# Output of a DFT surrogate for possibly hypothetical materials (not calculations)

amorphous Ge46Sn24Ag18Nb12 oxide
functional: ML-r2SCAN+rVV10
remark: a learned potential made the glass
E: 73 GPa